compound, space group, functional, remark, predicted band gap [eV]
BaLiSnO5, P-3m1, ML-HSE06, -, 0.07
RuDySi2, "Cmcm, No. 63", ML-HSE06, 4f levels left out, 0.00
Ga3In4Ac3N10, "P1, No. 1", ML-GW (G0W0 from r2SCAN), -, 1.75
ZnSnF6, R-3, ML-DD-r2SCANH with spin-orbit coupling, -, 10.04
C14H13IN2PdS, "P-1, No. 2", ML-HSE06, -, 2.96
Ag2B2Se3S, "C2, No. 5", ML-HSE06, -, 2.59
NaSbTeS, "R3m, No. 160", ML-HSE06, -, 1.41
Sr10Sn3Pb2Se10O10, C2/m, ML-HSE06, -, 1.33
Sn2AlCuP4, "I-42m, No. 121", ML-DD-RSH-CAM with spin-orbit coupling, -, 1.23
PbIrCsH6, "P3m1, No. 156", ML-DD-RSH-CAM with r2SCAN's spin-orbit coupling, -, 3.43
CuVBe4Te2S5, "P4/nmm, No. 129", ML-HSE06, -, 0.72
AlIrHfMg, "F-43m, No. 216", ML-HSE06, -, 1.54
Ag2GaAlS4, I-4, ML-HSE06, -, 2.71
CaMgGaSn2PS4, P21, ML-HSE06, -, 1.57
MnCuRbO4, "Imma, No. 74", ML-HSE06, -, 2.25
Al2InGaTe4S2, R3, ML-HSE06, -, 2.23
In2CaK6C11N14, "P-1, No. 2", ML-HSE06, -, 4.33
Ni4GeO6, "C2/m, No. 12", ML-HSE06, -, 4.06
SnCdO3, "Pnma, No. 62", ML-HSE06, -, 2.58
ScCsS2, "P63/mmc, No. 194", ML-GW (G0W0 from r2SCAN), -, 3.31
ScCaRbCl6, "P3m1, No. 156", ML-HSE06, -, 5.70
GaKBr6, "P1, No. 1", ML-HSE06, -, 3.37
GeNiB2O6, "R-3, No. 148", ML-HSE06, -, 5.67
Y4AsTeSe2, P2/m, ML-HSE06, -, 0.00
Mg16Te8SeS7, I-4, ML-HSEsol, -, 3.21
Na2TaPN4, I-4, ML-HSE06, -, 4.28
Hf3ZnO3N5H5, "Cc, No. 9", an ML model of an optimally tuned hybrid with spin-orbit coupling, -, 4.85
Ba12BeSi7Po24, P63/mmc, ML-HSE06, -, 1.29
Sc2Ba2Se5, "P-3m1, No. 164", ML-HSE06, -, 1.73
(AsH4)2Mo4O13, P-1, ML-HSE06, -, 3.89
Zn9HfCa6SiP2, "P4/nmm, No. 129", ML-HSE06, -, 0.00
ZrCs3OF5, "I4mm, No. 107", ML-HSE06, -, 6.25